Calculated results with some random noise added

| compound | symmetry | system | method | remark | association energy (Fermi level at the conduction band minimum, positive means attraction) [eV] |
|---|---|---|---|---|---|
| monoclinic HfO2 | P21/c | Si on Hf's site next to Ta on Hf's site | approximate DFT-HSE06 | some electrons of Si_Hf–Ta_Hf(-3) may be the host's own; some electrons of Si_Hf(-2) may be the host's own | 0 |